Machine-learning estimates, not calculations

We ran estimated HSE06 on the Sn_Si-V_O pair in α-quartz SiO2 and found that its binding energy (positive if they attract) (Sn_Si(0) + v_O(0) → Sn_Si–v_O(0)) is 1.89 eV. When a nearest-neighbor pair of a Li interstitial and interstitial H in wurtzite ZnO is calculated with estimated HSE06, the binding energy of the 0 complex is -0.32 eV.